Estimates for ideal, clean interfaces

1. Fm-3m PbSe(100) on Cm B4C(010): ML-estimated r²SCAN+rVV10 work of separation W_sep 2.09 J/m²
2. K3OI(100)/hexagonal BN(0001): ML-estimated r²SCAN+rVV10 work of separation W_sep 0.33 J/m²
3. Pnma NiGe(101) on I41md NbP(101): ML-estimated r²SCAN+rVV10 work of separation W_sep 3.08 J/m²
4. Hf3Al3C5(0001)/BaMoO3(111): ML-estimated r²SCAN+rVV10 work of separation W_sep 2.94 J/m²
5. AlB2-type YSi2(11-20)/Gd3BiO3(20-1): ML-estimated r²SCAN+rVV10 (remark: this method failed a lab check: work of separation) work of separation W_sep 1.34 J/m²
6. Zn2SnO4(010) [spinel (110)]/rhombohedral CuAlO2(01-12): ML-estimated r²SCAN+rVV10 work of separation W_sep 1.4 J/m²
7. PtSn2(110)/CuCl(110): ML-estimated r²SCAN+rVV10 (remark: this method failed a lab check: work of separation) work of separation W_sep 0.66 J/m²
8. Pd16S7(110)/cubic C(110): ML-estimated r²SCAN+rVV10 (remark: this method failed a lab check: work of separation) work of separation W_sep 3.41 J/m²
9. P6222 NbGe2(10-11) on C2/c BiVO4(010): ML-estimated r²SCAN+rVV10 (remark: this method failed a lab check: work of separation) work of separation W_sep 1.09 J/m²
10. TmMg(100)/MnS(100): ML-estimated r²SCAN+rVV10 (remark: this method failed a lab check: work of separation) work of separation W_sep 1.97 J/m²
11. Ta2Ni(110)/PdTe(10-10): ML-estimated r²SCAN+rVV10 work of separation W_sep 3.27 J/m²
12. HfB2(0001)/Tm(0001): ML-estimated r²SCAN+rVV10 work of separation W_sep 5.1 J/m²
13. MoB2(10-14)/Ti2GaC(0001): ML-estimated r²SCAN+rVV10 work of separation W_sep 4.93 J/m²
14. Au(110)/Li2Se(110): ML-estimated r²SCAN+rVV10 (remark: this method failed a lab check: work of separation) work of separation W_sep 1.08 J/m²
15. Immm V3B4(110) on Pm-3m YPd3(100): ML-estimated r²SCAN+rVV10 work of separation W_sep 3.53 J/m²
16. NbAs(001)/trigonal La2O3(01-11): ML-estimated r²SCAN+rVV10 (remark: this method failed a lab check: work of separation) work of separation W_sep 1.71 J/m²
17. ZnSe(111)B/SrMg2Sb2(0001): ML-estimated r²SCAN+rVV10 work of separation W_sep 1.06 J/m²
18. Pm-3m K3AuO(110) on Pnnm RuSb2(110): ML-estimated r²SCAN+rVV10 work of separation W_sep 0.86 J/m²
19. ZnGa2Te4(100)/CuFeO2(01-12): ML-estimated r²SCAN+rVV10 work of separation W_sep 0.45 J/m²
20. Im-3m Fe(111) on Fm-3m Ag(100): ML-estimated r²SCAN+rVV10 work of separation W_sep 2.35 J/m²
21. GeS(100)/TlAgTe(101): ML-estimated r²SCAN+rVV10 work of separation W_sep 0.42 J/m²
22. Im-3m W(110) on P63/mmc Cr2AlC(0001): ML-estimated r²SCAN+rVV10 work of separation W_sep 5.85 J/m²
23. CdCl2(0001)/Ca2GeO4(100): ML-estimated r²SCAN+rVV10 work of separation W_sep 0.28 J/m²
24. P63/mmc Be(10-11) on Pm-3m LaMg(100): ML-estimated r²SCAN+rVV10 work of separation W_sep 2.55 J/m²
25. Im-3m Cr(111) on P63/mmc BN(0001): ML-estimated r²SCAN+rVV10 (remark: this method failed a lab check: work of separation) work of separation W_sep 0.14 J/m²
26. P21/m MoTe2(001) on P-62m CaAgP(10-10): ML-estimated r²SCAN+rVV10 (remark: this method failed a lab check: work of separation) work of separation W_sep 0.75 J/m²
27. WB(001)/Mo2B(101): ML-estimated r²SCAN+rVV10 work of separation W_sep 4.96 J/m²
28. LiGa(111)/YGe(010): ML-estimated r²SCAN+rVV10 work of separation W_sep 1.57 J/m²
29. Hf3AlN(001)/tetragonal YSi2(001): ML-estimated r²SCAN+rVV10 work of separation W_sep 3.03 J/m²
30. BiF3(010)/Bi2O3(010): ML-estimated r²SCAN+rVV10 work of separation W_sep 0.38 J/m²
31. Co2MnSn(111)/MoP(10-11): ML-estimated r²SCAN+rVV10 work of separation W_sep 4.34 J/m²
32. Pt(110)/CaZrO3(100): ML-estimated r²SCAN+rVV10 (remark: this method failed a lab check: work of separation) work of separation W_sep 1.98 J/m²